Learned estimates of DFT results for known or invented materials (not calculations).

BiGaO$_3$ [Pc, no. 7]
functional: ML-G0W0 with spin-orbit coupling
predicted bandgap: 3.82 eV

Na$_2$Pd(OH)$_6$·2H$_2$O [P2$_1$/c, no. 14]
functional: ML-r2SCAN+rVV10
m$_h$*: 11.2 mₑ

K$_4$ReO$_4$ [P$\bar{1}$, no. 2], sodium-on-potassium substitution (NaK)
functional: ML-r2SCAN with HSE06 band edges
remark: further charges may be stable
(0/-1) CTL above the VBM: 1.97 eV

a-Ga$_{0.7}$La$_{0.3}$O$_{1.5}$ in contact with GaN
functional: ML-r2SCAN with hybrid band edges
remark: a learned potential made the glass; this method failed a lab check
conduction band offset (CBO, Ga$_{0.7}$La$_{0.3}$O$_{1.5}$ relative to GaN): 0.96 eV